Crystal & Symmetry & Case & Functional & κ$_{L}$ (isotopically pure) [W m⁻¹ K⁻¹] \\
\hline
WSb$_{2}$O$_{8}$ & Cmcm, #63 & at a temperature of 300 K & ML-DFT (r2SCAN) & 19.0 \\
Zn$_{3}$HgSe$_{4}$ & P$\bar{4}$3m, #215 & at a temperature of 300 K & ML-DFT (r2SCAN) & 3.02 \\